Estimates for ideal, clean interfaces

We ran surrogate r2SCAN+rVV10 on a film of C2/m Pt₃Si(110) on I4/mmm Gd₂BiO₂(103) and found that its ideal work of separation is 1.93 J m⁻². When a film of P-6m2 TaN(10-11) on I4/mmm Pt₂Si(101) is calculated with surrogate r2SCAN+rVV10, the ideal work of separation is 3.71 J m⁻². We ran surrogate r2SCAN+rVV10 on a film of P2₁/m ZrTe₃(10-1) on R-3m Ba₃V₂O₈(01-12) (remark: this method failed a lab check: work of separation) and found that its ideal work of separation is 0.68 J m⁻². We ran surrogate r2SCAN+rVV10 on a film of P6₃/mmc AuSn(0001) on R3m MoS₂(0001) (remark: this method failed a lab check: work of separation) and found that its ideal work of separation is 0.59 J m⁻². We ran surrogate r2SCAN+rVV10 on a film of R-3m Ti₅Al₂C₃(0001) on I4₁/amd ThSiO₄(110) (remark: this method failed a lab check: work of separation) and found that its ideal work of separation is 2.26 J m⁻². We ran surrogate r2SCAN+rVV10 on Fm-3m Ir(100) on I4/mmm MoSi2(001) and found that its ideal work of separation is 5.25 J m⁻². We ran surrogate r2SCAN+rVV10 on R-3c TeO3(12-32) on P42/nmc ZrO2(101) and found that its ideal work of separation is 1.07 J m⁻². We ran surrogate r2SCAN+rVV10 on a film of P6₃/mmc Cd(0001) on P4/mbm YB₄(100) and found that its ideal work of separation is 1.72 J m⁻². We ran surrogate r2SCAN+rVV10 on a film of Fm-3m Ag(111) on I-42d SiO₂(101) (remark: this method failed a lab check: work of separation) and found that its ideal work of separation is 1.59 J m⁻². When a film of Fm-3m Cu(110) on Fddd Ag₂SeO₄(001) is calculated with surrogate r2SCAN+rVV10 (remark: this method failed a lab check: work of separation), the ideal work of separation is 1.62 J m⁻². We ran surrogate r2SCAN+rVV10 on a film of Fd-3m YRh₂(100) on I-42m Cu₂ZnGeS₄(001) (remark: this method failed a lab check: work of separation) and found that its ideal work of separation is 2.45 J m⁻². When a film of P6₃mc Ru₇B₃(11-20) on P4₂/mnm ZnF₂(100) is calculated with surrogate r2SCAN+rVV10 (remark: this method failed a lab check: work of separation), the ideal work of separation is 1.12 J m⁻².